Neural-network predictions for real and hypothetical materials:

| crystal | method | mean electron effective mass [m_e] |
|---|---|---|
| GGG (Ga5Gd3O12) | ML-r2SCAN | 0.37 |